Neural-network predictions for known or invented materials (not simulated directly).

crystal, symmetry, theory, electron effective mass m* [m₀]
Tl₂UBr₂Cl₄, C2/m, ML-r2SCAN+U+rVV10, 12